Estimates, from a fitted model

# ML-estimated fundamental gap [eV]; ML-estimated melting temperature [K]; ML-estimated volume per atom [Å³]
Sr0.4Mg0.6O is 6.28 2301 12.53
GaSb0.9As0.1 is 0.65 974 27.9
InFe4Ag2P3Se13 is 1.36 994 23.3
AlPOSe3 is 2.97 913 24.4
Rb2Cd(GeTe3)2 is 1.11 797 35.7
La2P2IO9 is 5.23 1656 14.91
Y1.89La0.11O3 (Ia-3) is 5.69 2593 15.15
Ga2CuO4 is 2.66 1599 10.30
Al1.78Ga0.22O3 is 8.10 2014 8.76
hexagonal In0.4Fe1.6P3BO12 (P63/m) is 3.44 1238 11.72
tetragonal Sn0.09Al0.91O2 (P42/mnm) is 6.16 1863 9.03
Zn3Te2Cl2O6 is 4.05 1008 17.01
In2KAgSe4 is 1.55 1001 29.0
BiOBr0.63I0.37 is 1.91 919 22.3
Nd0.6Lu0.4InO3 is 3.74 2197 13.79
Zr3SFeF13 is 3.07 1129 14.88
Sc0.1Ga0.9N is 3.46 2115 11.80
BP0.8As0.2S4 is 3.00 757 22.3
RbBC2O6 is 6.68 856 12.80
trigonal Na2CeAs2 (P-3m1) is 0.81 1359 25.9
Sr4NbIr3O12 is 0.61 1833 12.76
YMgSi4N7 is 5.06 2187 10.88
Sr11Tl6P4O14 is 1.92 1551 20.2
Ba2FeSe3 is 1.17 1477 29.9
Cd0.99Cu0.01S is 2.41 1655 24.9
Ta2GeGa2ZnSe10 is 1.56 1199 24.8
Mg2SnSe4 is 1.77 1243 25.0
Ni3F3BiO3 is 3.21 1484 11.62
Y3AlSe6 is 2.30 1561 25.7
Ti0.9688Ni0.0312O2 is 3.13 2008 10.72
Ag2PbSe3 is 0.50 811 25.4
BiFe0.97Ni0.03O3 is 2.27 1317 12.92